Properties predicted by machine learning:

Crystal, Symmetry, Functional, Result
triclinic Pb3Mn2Ta2MgO16, "P-1, No. 2", ML-HSE06, electronic part of the relative permittivity (ε_el) 5.8
triclinic SrLi3P2, "P-1, No. 2", ML-HSE06 with spin-orbit coupling, estimated E_gap 1.1 eV